Estimates for ideal, clean interfaces

| crystal | functional | remark | work of separation [J/m²] |
|---|---|---|---|
| TiO2(101) [I41/amd] on an orthorhombic Sr2PdO3(001) substrate | surrogate r²SCAN+rVV10 | - | 1.07 |
| B-terminated ScB2(11−21)/Re(0001) interface | surrogate r²SCAN+rVV10 | this method has passed no lab check, and failed one on pairs that react | 4.77 |
| rhombohedral SrNiF6(11-20) on a trigonal MgO2H2(0001) substrate | surrogate r²SCAN+rVV10 | - | 0.73 |
| body-centered cubic Mo(110) on a cubic Cu3TaSe4(110) substrate | surrogate r²SCAN+rVV10 | this method failed a lab check: work of separation | 1.71 |
| diamond-structured C(110)/CuZn(110) interface | surrogate r²SCAN+rVV10 | this method failed its lab check | 2.97 |
| orthorhombic VB(010) on an orthorhombic Nb2C(201) substrate | surrogate r²SCAN+rVV10 | - | 5.78 |
| hexagonal Hf2S(0001) on a WC-type ZrTe(11-20) substrate | surrogate r²SCAN+rVV10 | - | 2.47 |
| P42/mnm TaO2(100) on R-3m B13C2(0001) | surrogate r²SCAN+rVV10 | - | 3.68 |